{"compound": "MgY2ZrO6 (magnesium yttrium zirconium oxide)", "space_group": "R3, no. 146", "method": "ML-DFT-HSE06", "high-frequency dielectric constant ε∞": 3.7}
{"compound": "Cd3Hg2Mg4S12Zn3", "space_group": "P-1, no. 2", "method": "ML-DFT-r2SCAN", "high-frequency dielectric constant ε∞": 5.2}
{"compound": "Cu2Mn2O7 (copper manganese oxide)", "space_group": "C2/c, no. 15", "method": "ML-DFT-HSE06", "high-frequency dielectric constant ε∞": 5.2}
{"compound": "ScTh3P2O3N", "space_group": "P3m1", "method": "ML-DFT-HSE06", "high-frequency dielectric constant ε∞": 8}
{"compound": "Ag3AsSe3", "space_group": "P-42m, no. 111", "method": "ML-DFT-r2SCAN", "ion-clamped dielectric constant (r²SCAN)": 9}
{"compound": "Br3O9Ra2Si2Y3", "space_group": "R-3m, no. 166", "method": "ML-DFT-r2SCAN", "ion-clamped dielectric constant (r²SCAN)": 3.4}
{"compound": "C15H20O2", "space_group": "Cc", "method": "ML-r²SCAN and r²SCAN+rVV10", "high-frequency dielectric constant ε∞": 2.7}
{"compound": "Sr3SnBr8 (strontium tin bromide)", "space_group": "C222, no. 21", "method": "ML-r²SCAN+rVV10 and HSE06", "high-frequency dielectric constant ε∞": 3.3}